crystal & symmetry & system & theory & remark & result \\
\hline
In0.375Al0.25Ga0.375As/GaAs on GaAs0.3125P0.6875(001) & - & - & ML-HSE06 + spin-orbit coupling & this method failed a lab check & conduction band offset E$_c$(GaAs) − E$_c$(In$_{0.375}$Al$_{0.25}$Ga$_{0.375}$As) 0.2 eV \\
Cu$_3$GaPd$_3$Ta & Fmmm & (110) surface & ML-DFT (r2SCAN) & - & γ$_{surf}$ 1.7 J m⁻² \\
In$_6$Mo$_4$N$_5$Th$_{10}$ & P6$_3$/mmc & - & ML-DFT (r2SCAN) & - & E$_f$ -0.9 eV atom⁻¹ \\
Ba3CaPtO6 & R-3c & - & ML-PBEsol+U & - & static dielectric constant κ 14 \\
Zn–Hf–O glass (20 at.% Zn, 20 at.% Hf and 60 at.% O) & - & - & ML-r2SCAN+rVV10 & a learned potential made the glass & Young's modulus (Y) 119 GPa \\
P4/nmm BiOCl(001) on P21/c LaTaO4(100) & - & - & ML-r2SCAN+rVV10 with HSE06 band edges & - & valence band offset E$_v$(BiOCl) − E$_v$(LaTaO$_4$) -1.3 eV \\
Si(100)/Cs$_2$O(10-14) junction & - & - & ML-r2SCAN+rVV10 with HSE06 band edges & - & valence band offset E$_v$(Si) − E$_v$(Cs$_2$O) 0.7 eV \\
YVO4 & I41/amd & Ti on V's site & ML-DD-RSH-CAM & further charges may be stable & charge-state transition level (1+/0) referenced to the VBM 1.4 eV \\
HfO$_2$(100) (polar orthorhombic hafnia structure)/Ce(001) interface & - & - & ML-r2SCAN+rVV10 with HSE06 band edges & - & E$_c$ − E$_F$ at the interface 1.4 eV \\
CdPSbSn & Cc & Li$_{\mathrm{Cd}}$ & ML-DD-RSH-CAM & further charges may be stable & charge-state transition level (0/1-) referenced to the VBM 0.0 eV \\
AlHg$_2$KTe$_4$ & P3$_1$21 & (01-12) surface & ML-r2SCAN+rVV10 & - & γ$_{surf}$ 0.3 J m⁻² \\
Mg$_3$Na$_6$O$_{20}$Pd$_3$Sc$_6$ & P2/c & - & ML-DFT (r2SCAN) & - & electron band mass 5 mₑ \\
Ba$_4$F$_{14}$Zn$_3$ & P-62m & - & ML-DFT (r2SCAN) & - & hole effective mass 18 mₑ \\
CuMn$_2$Ti$_3$ & P4/mmm & - & ML-DFT (r2SCAN) & - & G 51 GPa \\
YIn deposited on AlAs(001) & - & - & ML-r2SCAN with HSE06 band edges & this method failed a lab check & E$_c$ − E$_F$ at the interface 0.4 eV \\
BiO$_3$Y & R3m & - & ML-r2SCAN+rVV10 & - & Tr(κ$_L$)/3 of the isotopically pure material at 300 K (BTE, r2SCAN functional) 6 W/(m·K) \\